Ca0.9Sr0.1Pd3P has an ML-estimated Debye temperature that is 232 K.